Estimated by a model fitted to DFT

At the ML-HSE06 level, C on O's site next to Na on Zn's site in wurtzite ZnO (P63mc) (remark: shallow levels aren't counted) shows a ε(+5/+4) referenced to the valence band edge of 0.44 eV.

At the ML-estimated HSE06 level, Sn occupying one Hf site in the first coordination shell of one As atom in place of a host O atom in monoclinic HfO2 (remark: shallow levels aren't counted) shows a +1/-1 ionization level above the VBM of 2.33 eV.

According to surrogate HSE06, Ni at a Ti site paired with an extra, interstitial N atom in tetragonal SrTiO3 (remark: shallow levels aren't counted) has a position of the -2/-3 level above the VBM of 2.36 eV.

At the ML-HSE06 level, Hf on Sc's site next to Ni on Sc's site in cubic Sc2O3 (Ia-3) (remark: shallow levels aren't counted) shows a transition level above valence band (+2/+1) of 0.67 eV.

At the ML-estimated DFT-HSE06 level, a complex of a vanadium interstitial and a hydrogen interstitial in c-BN (remark: shallow levels aren't counted) shows a (4+/3+) transition level above the valence band of 0.42 eV.

According to ML-HSE06, a nearest-neighbor pair of an extra, interstitial beryllium atom and a V_Si vacancy in orthorhombic Si2N2O (remark: shallow levels aren't counted) has a -3/-4 level, VBM-referenced of 6.42 eV.

At the ML-estimated HSE06 level, Ga occupying one C site and Cl at a site normally held by Si side by side in 4H-SiC (remark: shallow levels aren't counted) shows an energy of the -1/-2 transition above the valence band top of 3.02 eV.

At the ML-predicted HSE06 level, a complex of Li substituting for Ge and one Cl atom in place of a host O atom at nearest-neighbour separation in hexagonal GeO2 (remark: shallow levels aren't counted) shows a transition level above valence band (-1/-2) of 2.99 eV.

According to ML-predicted HSE06, a F_O substitution beside Cd substituting for In in InGaZnO4 (P2/m) (an ordered alloy) (remark: shallow levels aren't counted) has a transition level above valence band (+1/0) of 0.23 eV.

According to ML-estimated HSE06, Hf occupying one In site immediately neighbouring one La atom in place of a host In atom in bixbyite In2O3 (Ia-3) (remark: shallow levels aren't counted) has a location of ε(+2/+1) above the valence band edge of 0.12 eV.

At the ML-HSE06 level, the nearest-neighbour configuration of one Sc atom in place of a host Al atom and the Cl_i defect in wurtzite AlN (remark: shallow levels aren't counted) shows a (+1/0) level measured from the valence band maximum of 3.03 eV.

According to surrogate HSE06, the F_i defect next to a single Sn atom replacing Zr in monoclinic ZrO2 (remark: shallow levels aren't counted) has a ε(+1/0) − E_V of 0.58 eV.

According to estimated HSE06, Li substituting for Al and C occupying one La site side by side in rhombohedral LaAlO3 (remark: shallow levels aren't counted) has a position of the +1/0 level above the VBM of 1.09 eV.

According to surrogate HSE06, the F_O-Te_O complex in rock-salt MgO (remark: shallow levels aren't counted) has a position of the +4/+3 level above the VBM of 0.11 eV.

At the ML-HSE06 level, the first-neighbour pair formed by the Te_O substitutional defect and a single Ca atom replacing Ga in β-Ga2O3 (remark: shallow levels aren't counted) shows an energy of the +3/+1 transition above the valence band top of 1.34 eV.

According to estimated HSE06, a complex of an As_O substitution and a H atom at an interstitial site in α-BeO (remark: shallow levels aren't counted) has a ε(+2/+1) above the valence band maximum of 1.74 eV.